Approximate values: calculated results with some random noise added.

Based on approximate r²SCAN+rVV10, the W_sep for a film of cubic La2Hf2O7(110) on monoclinic Ga2Se3(010) is estimated at about 0.60 J/m2.
Using approximate r2SCAN meta-GGA, we find that the E_m in the (0 0 1) plane for Zn migration by the interstitial mechanism in MoS2 (P63/mmc, bulk 2H, charge +2) is about 0.39 eV.
Applied to Al on Si's site next to B on Si's site in β-Si3N4 (P63/m), approximate HSE06 hybrid DFT gives the complex binding energy (neutral pair from neutral constituents, positive = bound) as 0.69 eV.
The entry for the Sb–vacancy pair (Sb(Si)–Vac(Si)) in Si (remark: the host may rearrange around v_Si(-2)) records the approximate HSE06 hybrid DFT complex binding energy (Sb(Si)^• + Vac(Si)′′ ⇌ (Sb(Si)–Vac(Si))′, positive = bound) as about 1.86 eV.
Within the approximate r²SCAN+rVV10 with HSE06 band edges approximation, the VBO (SiB3 relative to KSnAs) for β-SiB3(010) on hexagonal KSnAs(10-10) takes the value -1.40 eV.
For a system consisting of cubic HfPdSn(110) on rhombohedral KDyS2(10-14) (remark: 4f levels left out), the approximate r²SCAN+rVV10 with HSE06 band edges VBO (HfPdSn relative to KDyS2) is about 2.3 eV.
At the approximate r2SCAN meta-GGA level, the segregation energy at the most favorable site for vanadium in iridium at 850 K is about -0.3 eV.
Applied to the Σ3(112) GB in Mo with interstitial O at site 1 in a 2× supercell, approximate r²SCAN (VASP, on a learned potential's structure, cutoff ev: 450, mesh ang: 32, semicore: True) gives the segregation energy normalised per defect as about -1.52 eV.
With approximate HSE06 hybrid DFT, the complex binding energy (F(O)^• + Hf(La)^× ⇌ (F(O)–Hf(La))^•, positive = bound) for the F-Hf pair (F(O)–Hf(La)) in hexagonal La2O3 (P-3m1) (remark: a level of Hf_La(0) may be missing) is about -0.15 eV.
The E_CBM - E(-5/-3) for C on Al's site next to interstitial O in α-Al2O3 (R-3c) (remark: some electrons of C_Al–O_i(-5) may be the host's own; C_Al–O_i(-5) may not be converged), according to approximate HSE06 hybrid DFT, is about 0.7 eV.
Estimated complex binding energy (neutral pair from neutral constituents, positive = bound) for the Ca-Hf pair (Ca(Zr)–Hf(Zr)) in baddeleyite (ZrO2) (remark: the host may rearrange around Ca_Zr–Hf_Zr(0); the host may rearrange around Ca_Zr(0)) (approximate HSE06 hybrid DFT): about -0.02 eV.
The predicted migration energy (E_m) parallel to [0 1 0] for Sb(i) migration in InGaZnO4 (P2/m, ordered crystalline, net charge +5) (remark: In r2SCAN a form with the displaced host atom further from the guest, or the host further rearranged, lies up to 0.8 eV below the lowest compact form; The lowest form's or the saddle's largest moves, in the smaller cell and then in HSE06, add up to over 0.8 Å, so HSE06's value is less sure), using approximate HSE06 hybrid DFT, is about 2.4 eV.
For cubic CdTe(100) on cubic PbTe(100), the approximate r²SCAN+rVV10 with HSE06 band edges CBO (CdTe relative to PbTe) is about 0.62 eV.
With approximate HSE06 hybrid DFT, the E_CBM - E(-1/+1) for the F-Si pair (F(O)–Si(Hf)) in HfO2 (Pca2_1) is 1.56 eV.
